Properties predicted by machine learning:

HgGa₂Se₂S₂ (#44), Al_{Hg} defect, in the growth that favours it most | ML-r2SCAN+rVV10 with HSE06 band edges (remark: further charges may be stable) | defect formation energy at the valence band maximum (q = -1) 3.31 eV